Estimates, from a fitted model

# ML-estimated band gap energy [eV]; ML-estimated highest phonon frequency [cm⁻¹]; ML-estimated bulk modulus [GPa]; ML-estimated heat of formation [eV atom⁻¹]
K$_{2}$Ir$_{2}$Se$_{2}$O$_{11}$ = 1.33, 880, 48.9, -1.1
Lu$_{0.54}$Pr$_{0.46}$BrO$_{4}$ = 4.77, 820, 66, -1.5
SnSbI = 1.05, 160, 26.9, -0.27
CoPrSrS₃ = 1.22, 330, 58, -1.8
RbGa2S6 = 2.95, 460, 24.0, -0.8
AgLiTe = 1.31, 240, 40.3, -0.62
K$_{2}$Zn(SeO$_{3}$)$_{2}$ = 5.06, 810, 38.2, -1.5
ZnTeO$_{4}$ (P2/c) = 3.32, 790, 163, -1.4
InBi$_{2}$O$_{4}$Cl (C2/m) = 2.42, 550, 76, -1.5
K$_{9}$Y$_{13}$Se$_{24}$ = 2.89, 210, 38.3, -2.0
W$_{0.96}$Bi$_{0.04}$O$_{3}$ = 2.66, 1000, 103, -2.1
Yb$_{1.5}$Sc$_{0.5}$CdS$_{4}$ (Fd$\bar{3}$m) = 2.26, 350, 74, -1.7
KNbZr$_{2}$O$_{7}$ = 3.98, 920, 103, -3.3
Rb$_{3}$Ta$_{2}$AsO$_{11}$ (Cc) = 4.13, 970, 54, -2.3
Rb$_{0.8}$K$_{0.2}$CdB$_{3}$O$_{6}$ = 3.83, 1500, 41.8, -2.4
Na2LiSb = 1.28, 330, 24.2, -0.59
Rb$_{2}$Pr$_{2}$Ti$_{3}$O$_{10}$ = 3.37, 840, 107, -3.3
K$_{0.15}$Cs$_{0.85}$TlO = 1.86, 400, 21.1, -1.1
KInGeTe$_{4}$ (I$\bar{4}$) = 1.23, 250, 15.3, -0.49
Rb$_{2}$HgB$_{7.2}$Sc$_{1.8}$Se$_{9}$ = 1.74, 1100, 28.4, -0.70
KAg$_{5}$(PS$_{4}$)$_{2}$ = 2.56, 560, 40.9, -0.44
Zn$_{0.94}$Cd$_{0.06}$O = 3.05, 570, 137, -1.8
GeSb$_{1.98}$Bi$_{0.02}$Te$_{4}$ = 0.37, 170, 34.2, -0.17
Zr$_{0.59}$Ti$_{0.41}$O$_{2}$ = 3.64, 800, 163, -3.5